{"compound": "Ba10Hg3Mo3", "space_group": "I-4m2", "system": "neutral barium vacancy, Ba-rich", "method": "ML-DFT-r2SCAN", "defect formation energy [eV]": 0.88}
{"compound": "In6O12W", "space_group": "R-3", "system": "neutral oxygen vacancy, O-rich", "method": "ML-DFT-r2SCAN", "defect formation energy [eV]": 4.01}